Surrogate-model predictions

Titanium substituting for zinc next to a hydrogen interstitial in zinc-blende ZnSe was studied in ML-estimated HSE06, where its equilibrium binding energy at the conduction band's bottom equals 0.1 eV.

The Al vacancy and a single Sn atom replacing Al on neighbouring sites in α-Al2O3 was studied in ML-predicted HSE06, where its binding energy (positive if they attract) (Sn_Al(+1) + v_Al(-2) → Sn_Al–v_Al(-1)) equals 1.45 eV.

The Ni interstitial adjacent to one Pd atom in place of a host Si atom in diamond cubic Si was studied in ML-HSE06, where its binding energy (positive if they attract) (Fermi level at mid-gap) equals 0.5 eV.

The Co_i defect and substitutional Mo on the In site on neighbouring sites in CuAu-I ordered InGaAs2 (an ordered alloy) was studied in ML-predicted HSE06, where its binding energy (positive if they attract) (Fermi level at the valence band's top) equals -0.21 eV.